Er2MgZr6Fe4Si10 (C2/m, #12) | ML-r2SCAN | rms Fermi velocity: 2.00 ×10⁵ m/s